Learned estimates of DFT results for possibly hypothetical materials (not calculations)

Calculations on BaPbTi<sub>2</sub>O<sub>6</sub> in P3m1, #156 with ML-r²SCAN yield an electronic part of the relative permittivity (ε<sub>el</sub>) of 6.1.